A fitted model's guesses for materials that may not exist:

## hexagonal Cs<sub>3</sub>Mo<sub>2</sub>Cl<sub>9</sub> in P6<sub>3</sub>/mmc, No. 194, (10-10) surface, from the bulk band edges
ML-r²SCAN+U results
ionization potential: 5.83 eV

## a-Si–Ca–Zr–O (22.4 at.% Si, 10.3 at.% Ca, 4 at.% Zr and 63.2 at.% O)
ML-r²SCAN with HSE06's shift results
remark: a learned potential made the glass; this method failed a lab check
predicted Tauc gap: 5.93 eV

## cubic FeBe<sub>2</sub>Si in F-43m, No. 216, (110) surface
ML-r²SCAN results
surface energy: 1.35 J/m2

## a-GaSiSeS (atomic ratio Ga:Si:Se:S = 7:5:71:17)
ML-r²SCAN+D3 results
remark: a learned potential made the glass
predicted gap without tail states: 1.55 eV

## orthorhombic Si<sub>2</sub>Sn<sub>3</sub>Te<sub>9</sub>Se<sub>6</sub> in Ima2, No. 46
ML-r²SCAN+rVV10, without spin-orbit coupling, over all directions results
electron effective mass: 0.60 m_e

## β-Al<sub>1.5</sub>In<sub>0.25</sub>Ga<sub>0.25</sub>O<sub>3</sub>–β-Al<sub>1.25</sub>In<sub>0.25</sub>Ga<sub>0.5</sub>O<sub>3</sub> heterointerface, strained to β-Al<sub>0.25</sub>In<sub>0.5</sub>Ga<sub>1.25</sub>O<sub>3</sub> (001)
an ML model of a dielectric-dependent hybrid + spin-orbit coupling results
remark: this method failed a lab check
electron barrier from the first layer into the second: -0.21 eV

## tetragonal Ag<sub>2</sub>BeSnS<sub>4</sub> in I-42m, No. 121, Ag/Be site exchange, charge: 0
ML-r²SCAN+rVV10 results
energy to exchange two nearby atoms: 0.33 eV

## a-AsTeSe (atomic ratio As:Te:Se = 14:49:37)
ML-r²SCAN+rVV10 results
remark: a learned potential made the glass
Young's modulus: 16.9 GPa

## hexagonal Nd<sub>3</sub>NiGaSe<sub>7</sub> in P6<sub>3</sub>, No. 173, (10-10) surface
ML-r²SCAN results
remark: 4f levels left out
ionization potential: 5.51 eV

## Mo<sub>3</sub>Si(100)/MgO(100), coincidence cell 2
ML-r²SCAN+rVV10 with HSE06 band edges results
remark: this method failed a lab check
electron barrier: 2.90 eV

## PtSi on amorphous SiO2
ML-r²SCAN results
remark: a learned potential made the glass; this method failed a lab check
effective work function: 4.52 eV

## monoclinic C<sub>14</sub>H<sub>13</sub>AlN<sub>3</sub>OSe in P2<sub>1</sub>, No. 4
ML-r²SCAN+rVV10 results
electron effective mass: 7.5 m_e

## rhombohedral ScSiSe<sub>3</sub> in R-3, No. 148, neutral Se vacancy (V<sub>Se</sub>), Se-rich
ML-r²SCAN+rVV10 results
formation energy: 3.14 eV

## tetragonal Cs<sub>4</sub>HgCl<sub>6</sub> in P4/mnc, No. 128, temperature: 300
ML-r²SCAN+D4 results
mean lattice thermal conductivity with one isotope of each element at 300 K by the Boltzmann equation in r2SCAN: 0.40 W/(m K)

## Cd(0001) on Mo2N(100) (anti-anatase structure)
ML-r²SCAN+rVV10 results
remark: this method failed a lab check
work of separation: 1.88 J/m²

## MoCu metallic glass (atomic ratio Mo:Cu = 65:35)
ML-r²SCAN results
remark: a learned potential made the glass
density: 9.70 g/cm³

## K4BaNb5O15 in P4/mmm
ML-r²SCAN results
formation energy: -2.90 eV/atom

## a-Al–Mg–Ba–O (30.5 at.% Al, 9.3 at.% Mg, 2.5 at.% Ba and 57.6 at.% O)
ML-r²SCAN+rVV10 results
remark: a learned potential made the glass
density: 3.27 g/cm³

## a-GeTeSe (atomic ratio Ge:Te:Se = 30:53:17)
ML-r²SCAN with HSE06's shift results
remark: a learned potential made the glass; this method failed a lab check
predicted Tauc gap: 0.69 eV

## Na2PtBr4 in P4/mmm
ML-HSE06 results
predicted band gap: 2.48 eV

## amorphous Nb86Zn14 oxynitride with 19% N
ML-r²SCAN+rVV10 results
remark: a learned potential made the glass
formation energy: -2.45 eV/atom

## trigonal Rb<sub>3</sub>Cr<sub>8</sub>S<sub>12</sub> in P-3m1, No. 164, (10-10) surface
ML-r²SCAN+rVV10 results
work function: 3.86 eV

## trigonal Ta<sub>6</sub>Nb<sub>9</sub>V<sub>3</sub>Pt<sub>2</sub>N<sub>8</sub> in P-3m1, No. 164
ML-PBEsol results
bulk modulus: 278 GPa

## rhombohedral Ho<sub>25</sub>Pd<sub>27</sub>Sn<sub>26</sub> in R3, No. 146, neutral Ho vacancy (V<sub>Ho</sub>), Ho-rich
ML-r²SCAN results
formation energy: 2.73 eV

## orthorhombic BaBe<sub>2</sub>P<sub>2</sub> in P2<sub>1</sub>2<sub>1</sub>2, No. 18, at T = 300 K
ML-r²SCAN results
isotopically pure lattice thermal conductivity: 5.7 W/(m K)

## monoclinic LiZnGa<sub>5</sub>Te<sub>2</sub>Se<sub>5</sub> in C2/c, No. 15
ML-DD-r²SCANH with spin-orbit coupling results
predicted band gap: 2.08 eV

## orthorhombic ordered InAs<sub>0.75</sub>P<sub>0.25</sub> in Pmm2, No. 25, interstitial H (H<sub>i</sub>)
ML-DD-RSH-CAM results
remark: further charges may be stable
transition level above valence band (+1/0): 0.69 eV

## trigonal NaVRhS in P-3m1, No. 164, Rh/V site exchange, charge: 0
ML-r²SCAN results
energy to exchange two nearby atoms: 1.70 eV

## Zn3In2Ga24Si3As32 in F-43m, Zn migration by the vacancy mechanism, charge: 1, path: the easiest
ML-HSE06 on a learned potential's paths results
migration barrier: 2.01 eV

## PrHg(100)/RuGe(100)
ML-r²SCAN+rVV10 with HSE06 band edges results
remark: this method failed a lab check; 4f levels left out
electron barrier: 0.34 eV

## trigonal Ta<sub>10</sub>Ga<sub>6</sub>N in P-31m, No. 162
ML-r²SCAN results
shear modulus: 120 GPa

## amorphous Fe26B31Zr43
ML-r²SCAN results
remark: a learned potential made the glass
formation energy: -0.19 eV/atom